Surrogate-model predictions

ML-r²SCAN+rVV10 run on film of BiPO4(0001) on CaIn2P2(0001) finished: work of separation = 1.4 J/m^2
ML-r²SCAN+rVV10 run on film of monoclinic MoTe2(001) on Au(100) finished: work of separation = 1 J/m^2
ML-r²SCAN+rVV10 run on P6222 TaGe2(0001) on P6/mmm LaCu2(0001) finished: work of separation = 3 J/m^2
ML-r²SCAN+rVV10 run on film of SnO2(110) on CaBr2(010) finished: work of separation = 1.2 J/m^2
ML-r²SCAN+rVV10 run on film of MoC(10-10) on hexagonal Co(10-10) finished: work of separation = 4.9 J/m^2
ML-r²SCAN+rVV10 run on film of PdCoO2(01-15) on SnNb2O6(100) (remark: this method failed a lab check: work of separation) finished: work of separation = 1 J/m^2
ML-r²SCAN+rVV10 run on film of HoTl(100) on Ag3Sn(001) finished: work of separation = 2.3 J/m^2
ML-r²SCAN+rVV10 run on film of Zr5Al3C(10-10) on InAs(100) (remark: this method failed a lab check: work of separation) finished: work of separation = 2.3 J/m^2
ML-r²SCAN+rVV10 run on film of Pr(0001) on WN(0001) finished: work of separation = 4.4 J/m^2
ML-r²SCAN+rVV10 run on film of PbClF(001) on CaIn2P2(0001) finished: work of separation = 0.6 J/m^2
ML-r²SCAN+rVV10 run on film of Co2MnGe(110) on Ag(110) finished: work of separation = 2.5 J/m^2
ML-r²SCAN+rVV10 run on I4/mcm Ta2Ni(110) on P42/mnm TaO2(110) finished: work of separation = 3.1 J/m^2
ML-r²SCAN+rVV10 run on film of Al(111) on GeS(001) (remark: this method failed a lab check: work of separation) finished: work of separation = 0.4 J/m^2
ML-r²SCAN+rVV10 run on Rh(001)/TaN-ended ε-TaN-type TaN(11−21) interface (remark: this method has passed no lab check, and failed one on pairs that react) finished: work of separation = 4.3 J/m^2
ML-r²SCAN+rVV10 run on film of Zr3AlN(001) on WSe2(0001) (remark: this method failed a lab check: work of separation) finished: work of separation = 1.1 J/m^2
ML-r²SCAN+rVV10 run on Al(001)/diamond-type C(110) interface (remark: this method failed its lab check) finished: work of separation = 4.2 J/m^2
ML-r²SCAN+rVV10 run on film of RuAl(110) on CuScS2(11-20) (remark: this method failed a lab check: work of separation) finished: work of separation = 2.1 J/m^2
ML-r²SCAN+rVV10 run on film of hexagonal CdSe(11-20) on Sr2GeSe4(010) finished: work of separation = 0.5 J/m^2
ML-r²SCAN+rVV10 run on I-4 Zr3Te(100) on Pm-3n Mo3Ga(100) finished: work of separation = 3.8 J/m^2
ML-r²SCAN+rVV10 run on I4/mmm SrGa4(112) on Fm-3m PbF2(110) (remark: this method failed a lab check: work of separation) finished: work of separation = 0.7 J/m^2
ML-r²SCAN+rVV10 run on film of Ti(10-10) on FeRh(100) finished: work of separation = 4.6 J/m^2
ML-r²SCAN+rVV10 run on Fm-3m TbAs(100) on Cmcm V2B3(010) finished: work of separation = 2.8 J/m^2
ML-r²SCAN+rVV10 run on film of BaTiSi3O9(0001) on SnS2(0001) finished: work of separation = 0.3 J/m^2
ML-r²SCAN+rVV10 run on film of SrMg2Bi2(0001) on BeO(0001)A finished: work of separation = 1.5 J/m^2